Estimates for ideal, clean interfaces

{"compound": "P63/mmc Ru(0001) on R-3m NaLuS2(0001)", "method": "surrogate r2SCAN+rVV10", "remark": "this method failed a lab check: work of separation", "work of separation (WoS) [J/m2]": 0.64}
{"compound": "CrSb(0001)/ThP(100)", "method": "surrogate r2SCAN+rVV10", "work of separation (WoS) [J/m2]": 1.67}
{"compound": "P3221 SiO2(01-11) on Fm-3m LiI(110)", "method": "surrogate r2SCAN+rVV10", "work of separation (WoS) [J/m2]": 0.57}
{"compound": "R-3 Ba2BiSbO6(11-20) on F-43m InP(100)", "method": "surrogate r2SCAN+rVV10", "work of separation (WoS) [J/m2]": 0.72}
{"compound": "HfN(100)/PdS(101)", "method": "surrogate r2SCAN+rVV10", "remark": "this method failed a lab check: work of separation", "work of separation (WoS) [J/m2]": 2.15}
{"compound": "CuInTe2(103)/CuInO2(11-20)", "method": "surrogate r2SCAN+rVV10", "work of separation (WoS) [J/m2]": 0.94}
{"compound": "ZrTe3(10-1)/KZnF3(110)", "method": "surrogate r2SCAN+rVV10", "remark": "this method failed a lab check: work of separation", "work of separation (WoS) [J/m2]": 0.46}
{"compound": "BaO-terminated BaZrO3(001)/Ga(010) interface", "method": "surrogate r2SCAN+rVV10", "remark": "this method failed a lab check: a work of adhesion's change between two substrates", "interfacial cleavage energy [J/m2]": 0.83}
{"compound": "Mg3NF3(100)/RbLuSe2(0001)", "method": "surrogate r2SCAN+rVV10", "work of separation (WoS) [J/m2]": 0.22}
{"compound": "AgCd2GaS4(100)/RuSi(110)", "method": "surrogate r2SCAN+rVV10", "work of separation (WoS) [J/m2]": 1.42}
{"compound": "YGe(111)/Nb5Te4(110)", "method": "surrogate r2SCAN+rVV10", "work of separation (WoS) [J/m2]": 1.14}
{"compound": "HgPo(100)/PbSe(100)", "method": "surrogate r2SCAN+rVV10", "remark": "this method failed a lab check: work of separation", "work of separation (WoS) [J/m2]": 0.77}
{"compound": "Fm-3m CaF2(110) on P4/nmm SnO(001)", "method": "surrogate r2SCAN+rVV10", "work of separation (WoS) [J/m2]": 0.29}
{"compound": "Pd16S7(110)/Mo(110)", "method": "surrogate r2SCAN+rVV10", "work of separation (WoS) [J/m2]": 4.04}
{"compound": "YbIn(111)/Ni(111)", "method": "surrogate r2SCAN+rVV10", "work of separation (WoS) [J/m2]": 2.8}
{"compound": "V3Sn(100)/Cs2S3(010)", "method": "surrogate r2SCAN+rVV10", "remark": "this method failed a lab check: work of separation", "work of separation (WoS) [J/m2]": 1.96}
{"compound": "Ir(111)/YPd3(110)", "method": "surrogate r2SCAN+rVV10", "work of separation (WoS) [J/m2]": 3.65}
{"compound": "TcP3(100)/B6As(0001)", "method": "surrogate r2SCAN+rVV10", "work of separation (WoS) [J/m2]": 3.95}
{"compound": "Mo(110) on In2O3(01−12) (corundum structure)", "method": "surrogate r2SCAN+rVV10", "remark": "this method failed a lab check: a work of adhesion's change between two substrates", "interfacial cleavage energy [J/m2]": 3.04}
{"compound": "TaIr3(111)/HfIr3(111)", "method": "surrogate r2SCAN+rVV10", "work of separation (WoS) [J/m2]": 6.52}
{"compound": "Sc3InN(110)/Mo5Si3(100)", "method": "surrogate r2SCAN+rVV10", "work of separation (WoS) [J/m2]": 3.02}
{"compound": "rhombohedral BaTiO3(11-20)/YSF(10-10)", "method": "surrogate r2SCAN+rVV10", "work of separation (WoS) [J/m2]": 1.23}
{"compound": "tetragonal YSi2(103)/Nb(110)", "method": "surrogate r2SCAN+rVV10", "work of separation (WoS) [J/m2]": 3.6}
{"compound": "Ni3Se2(10-11)/δ-NbN(100)", "method": "surrogate r2SCAN+rVV10", "work of separation (WoS) [J/m2]": 1.26}
{"compound": "Pm-3m AuZn(110) on Fm-3m Al(110)", "method": "surrogate r2SCAN+rVV10", "work of separation (WoS) [J/m2]": 2.27}
{"compound": "ThSe(100)/Ti3Al(10-10)", "method": "surrogate r2SCAN+rVV10", "work of separation (WoS) [J/m2]": 2.24}
{"compound": "TaB(010)/SrAs(10-10)", "method": "surrogate r2SCAN+rVV10", "remark": "this method failed a lab check: work of separation", "work of separation (WoS) [J/m2]": 2.32}
{"compound": "Fm-3m CoSi2(110) on Pnma TiSi(001)", "method": "surrogate r2SCAN+rVV10", "work of separation (WoS) [J/m2]": 2.79}
{"compound": "Pd3Sn(110)/NbIr(101)", "method": "surrogate r2SCAN+rVV10", "work of separation (WoS) [J/m2]": 3.57}
{"compound": "C2/c Ta6S(10-1) on P63/mmc Zn(10-10)", "method": "surrogate r2SCAN+rVV10", "work of separation (WoS) [J/m2]": 2.42}
{"compound": "Pnma LaRhO3(100) on Fddd Ag2SO4(011)", "method": "surrogate r2SCAN+rVV10", "work of separation (WoS) [J/m2]": 1.42}
{"compound": "MoC(11-20)/Ca3BN3(110)", "method": "surrogate r2SCAN+rVV10", "remark": "this method failed a lab check: work of separation", "work of separation (WoS) [J/m2]": 2}